Surrogate-model predictions

When Fm-3m NdTe(100) on Fm-3m PbS(110) is calculated with ML-estimated r²SCAN+rVV10 (remark: this method failed a lab check: work of separation), the work of separation W_sep is 0.77 J/m^2. When Fd-3m ZrW2(110) on F-43m LiAlGe(110) is calculated with ML-estimated r²SCAN+rVV10 (remark: this method failed a lab check: work of separation), the work of separation W_sep is 2.92 J/m^2.